Estimated by a model fitted to DFT

crystal; theory; remark; work of separation [J/m²]
Pt(100) deposited on Co2AlSi2(0001); estimated r²SCAN+rVV10; -; 4.65
Pt(110) deposited on RbNdS2(10-11); estimated r²SCAN+rVV10; this method failed a lab check: work of separation; 1.38
R-3m SrCN2(01-12) on I4/mcm TlInSe2(110); estimated r²SCAN+rVV10; -; 0.77
NbTe2(10-1) deposited on VRh3(100); estimated r²SCAN+rVV10; -; 2.18
CrSBr(001) deposited on Ba4Ta2O9(10-10); estimated r²SCAN+rVV10; -; 0.23
R-3m YOF(01-12) on P-3m1 Er2O2Se(0001); estimated r²SCAN+rVV10; -; 1.92
LiTl(111) deposited on LiZn(110); estimated r²SCAN+rVV10; -; 1.35
I41md NbAs(101) on Pm-3m TmAu(110); estimated r²SCAN+rVV10; -; 2.66
Sn(100) deposited on Hf3AlN(001); estimated r²SCAN+rVV10; -; 2.43
NdGa2(10-11) deposited on Ir4Si5(10-1); estimated r²SCAN+rVV10; -; 2.6
Cr(110)/CeO2(110) (fluorite type); estimated r²SCAN+rVV10; this method failed a lab check: a work of adhesion's change between two substrates; 2.74
R32 Ni3S2(10-11) on I41/amd BaCu2O2(001); estimated r²SCAN+rVV10; this method failed a lab check: work of separation; 1.5